A fitted model's guesses for real and hypothetical materials (not first-principles results):

Within ML-r²SCAN+rVV10, BaBe2Cs2Se4 (#12) is found to have a density of 4.61 g/cm^3.
Within ML-r²SCAN, CuEuGe2Rh3 (#25) is found to have a plasmonic FOM (−Re ε/Im ε) at 633 nm of 0.09.
P63mc AlN(11-20) on Pm-3m LaAlO3(110) was studied in ML-r²SCAN+rVV10, where its minimum distance across the interface d_min equals 1.76 Å.
Sc6AlBi2 (P-62m) was studied in ML-r²SCAN, where its worst-axis ρ0λ equals 55 ×10⁻¹⁶ Ω m².